Surrogate-model predictions

With ML-r²SCAN+rVV10, we obtain for LaAsTe(001) with a CaCd2As2(10-11) overlayer a work per unit area to separate the interface into two free surfaces of 0.9 J/m^2. With ML-r²SCAN+rVV10, we obtain for Fm-3m HfN(100) on P63/mmc MoTe2(0001) (remark: this method failed a lab check: work of separation) a work per unit area to separate the interface into two free surfaces of 1.2 J/m^2. Calculations on Rh(111) on Na2O(111) (antifluorite structure) with ML-r²SCAN+rVV10 (remark: this method failed a lab check: a work of adhesion's change between two substrates) yield a reversible work per unit area to separate the interface into two free surfaces of 0.6 J/m^2. With ML-r²SCAN+rVV10, we obtain for P-3m1 TiSe2(0001) on R-3m GeSb2Te4(0001) (remark: this method failed a lab check: work of separation) a work per unit area to separate the interface into two free surfaces of 0.3 J/m^2.